Values estimated by a neural network for possibly hypothetical materials:

[ML-r2SCAN meta-GGA] SrLa2Ga4GeO8 (Cmc21): unsigned hydrostatic piezo coefficient dh = 1.34 pC/N
[ML-r2SCAN+U and HSE06] ordered Mg₀.₂₅Zn₀.₇₅S (R3c, rhombohedral): unsigned hydrostatic piezo coefficient dh = 0.21 pC/N
[ML-r2SCAN+rVV10 and r2SCAN] SrP (P6̄2m, hexagonal): unsigned hydrostatic piezo coefficient dh = 0.04 pC/N
[ML-r2SCAN meta-GGA] In₃GaFeNiOs (F4̄3m, cubic): unsigned hydrostatic piezo coefficient dh = 0.41 pC/N